A fitted model's guesses for possibly hypothetical materials (not first-principles results):

- 1L ZrS2/PtTe: ML-r2SCAN+rVV10 ideal work of separation (unrelaxed) 0.29 J/m²
- 1L GaS/HfN(100): ML-r2SCAN+rVV10 ideal work of separation (unrelaxed) 1.91 J/m²
- monolayer GeS on Ti2CCl2: ML-r2SCAN+rVV10 ideal work of separation (unrelaxed) 0.25 J/m²
- 1L TiS3/Os(0001): ML-r2SCAN+rVV10 ideal work of separation (unrelaxed) 2.99 J/m²
- 1L Bi2Te3/Sb(0001): ML-r2SCAN+rVV10 ideal work of separation (unrelaxed) 0.29 J/m²
- 1L ZrSe2/NbS2: ML-r2SCAN+rVV10 ideal work of separation (unrelaxed) 0.27 J/m²
- 1L SnO/Sb(0001): ML-r2SCAN+rVV10 ideal work of separation (unrelaxed) 0.24 J/m²
- 1L InSe/Ru(10-10): ML-r2SCAN+rVV10 ideal work of separation (unrelaxed) 3.72 J/m²
- 1L TiS3/Cu3Au(111): ML-r2SCAN+rVV10 ideal work of separation (unrelaxed) 1.04 J/m²
- 1L Sb2Te3/Zn(10-10): ML-r2SCAN+rVV10 ideal work of separation (unrelaxed) 0.45 J/m²
- 1L SnO/AuIn2(111): ML-r2SCAN+rVV10 ideal work of separation (unrelaxed) 0.44 J/m²
- 1L Bi2Te3/HfN(100): ML-r2SCAN+rVV10 ideal work of separation (unrelaxed) 1.39 J/m²